Within ML-HSE06 hybrid DFT, Ge on P's site in ZnP4 (space group P41212) (remark: further charges may be stable) is found to have a (-/0) level relative to the valence band maximum of 0.03 eV.

Within ML-DD-RSH-CAM, a Mg dopant on an In site in In2SSe2 (space group I41md) (remark: further charges may be stable) is found to have a (-/0) level relative to the valence band maximum of 1.04 eV.

A Si dopant on a B site in BLi3S3 (space group Pnma) was studied in ML-HSE06 hybrid DFT (remark: further charges may be stable), where its (-/0) level relative to the valence band maximum equals 2.83 eV.

A Cl dopant on an O site in Al4O7Sn (space group C2/c) was studied in ML-r²SCAN with HSE06 band edges (remark: further charges may be stable), where its (-/0) level relative to the valence band maximum equals 3.66 eV.

A Cl dopant on an O site in C2CaO4 (space group Pmna) was studied in ML-DD-RSH-CAM (remark: further charges may be stable), where its (-/0) level relative to the valence band maximum equals 7.10 eV.

Within ML-HSE06 hybrid DFT, a N dopant on an O site in Ca2O5Sr3 (space group P4/nmm) (remark: further charges may be stable) is found to have a (-/0) level relative to the valence band maximum of 2.33 eV.

Al vacancy in Li8Al6In2Te3Se4S9 (space group P-1) was studied in ML-r²SCAN with HSE06 band edges (remark: further charges may be stable), where its (-/0) level relative to the valence band maximum equals 1.45 eV.

A Zn-on-Ga antisite defect in As4Ga2GeZn (space group I-42m) was studied in ML-r²SCAN with HSE06 band edges (remark: further charges may be stable), where its (-/0) level relative to the valence band maximum equals 0.01 eV.

Within ML-r²SCAN with HSE06 band edges, an O interstitial in olivine-type Ca2GeO4 (remark: further charges may be stable) is found to have a (-/0) level relative to the valence band maximum of 2.96 eV.

A Si dopant on a vanadium site in O5TaV (space group P21/c) was studied in ML-DD-RSH-CAM (remark: further charges may be stable), where its (-/0) level relative to the valence band maximum equals 1.74 eV.

Within ML-HSE06 hybrid DFT, an O dopant on a F site in FTeY (space group P21/m) (remark: further charges may be stable) is found to have a (-/0) level relative to the valence band maximum of 0.01 eV.

Within ML-HSE06 hybrid DFT, a C dopant on a Sb site in RbSb2 (space group C2/m) (remark: further charges may be stable) is found to have a (-/0) level relative to the valence band maximum of 0.46 eV.

A Sr interstitial in Co6O19P4Sr2 (space group C222) was studied in ML-r²SCAN with HSE06 band edges (remark: further charges may be stable), where its (-/0) level relative to the valence band maximum equals 3.81 eV.

A vacant Cu site in Al2CuFeSe4 (space group I-42m) was studied in ML-DD-RSH-CAM (remark: further charges may be stable), where its (-/0) level relative to the valence band maximum equals 0.62 eV.

Within ML-r²SCAN with HSE06 band edges, a Tc dopant on a Si site in AsMgPSi (space group I212121) (remark: further charges may be stable) is found to have a (-/0) level relative to the valence band maximum of 1.60 eV.

Within ML-r²SCAN with HSE06 band edges, a Pd-on-Ca antisite defect in As4Ca2O14PdZn (space group P-4n2) (remark: further charges may be stable) is found to have a (-/0) level relative to the valence band maximum of 2.59 eV.

Within ML-r²SCAN with HSE06 band edges, a vanadium dopant on a Bi site in B4BaBi2O10 (space group P21/c) (remark: further charges may be stable) is found to have a (-/0) level relative to the valence band maximum of 3.32 eV.

An Al dopant on a Pb site in BaF6Pb (space group R-3) was studied in ML-HSE06 hybrid DFT (remark: further charges may be stable), where its (-/0) level relative to the valence band maximum equals 1.95 eV.

Within ML-HSE06 hybrid DFT, a Ga-on-Te antisite defect in AgGaTe2 (space group I-42d) (remark: further charges may be stable) is found to have a (-/0) level relative to the valence band maximum of 0.61 eV.

Within ML-r²SCAN+rVV10 with HSE06 band edges, a N dopant on a S site in Ba2SSe (space group R-3m) (remark: further charges may be stable) is found to have a (-/0) level relative to the valence band maximum of 1.89 eV.

A vacant F site in CaF6Sn (space group R-3) was studied in ML-HSE06 hybrid DFT (remark: further charges may be stable), where its (-/0) level relative to the valence band maximum equals 6.17 eV.

An O interstitial in As2Ca3O8 (space group R-3m) was studied in ML-r²SCAN with HSE06 band edges (remark: further charges may be stable), where its (-/0) level relative to the valence band maximum equals 3.05 eV.

Within ML-r²SCAN+rVV10 with HSE06 band edges, In on Bi's site in Ca2BiF (space group P21/c) (remark: further charges may be stable) is found to have a (-/0) level relative to the valence band maximum of 0.74 eV.

Within ML-r²SCAN with HSE06 band edges, a vacant Ca site in As2CaGa2 (space group P63/mmc) (remark: further charges may be stable) is found to have a (-/0) level relative to the valence band maximum of 0.01 eV.